Machine-learning estimates, not calculations

Task: estimate the ML-estimated r²SCAN+rVV10 result for Im-3m Ta(110) on I41/amd ScVO4(110) (remark: this method failed a lab check: work of separation).
Answer: work of separation 2.5 J/m^2

Q: What does ML-estimated r²SCAN+rVV10 give for the interface between Os(0001) and C49-type TiSi$_{2}$(010) (remark: this method has passed no lab check, and failed one on pairs that react)?
A: The work of separation is 4.5 J/m^2.

Q: What does ML-estimated r²SCAN+rVV10 give for KErTe$_{2}$(10-14) (R-3m) with a LaAlO$_{3}$(10-14) (R-3c) overlayer?
A: The work of separation is 1 J/m^2.

Task: estimate the ML-estimated r²SCAN+rVV10 result for HoTl(100) (Pm-3m) with a LaCd(100) (Pm-3m) overlayer.
Answer: work of separation 2.5 J/m^2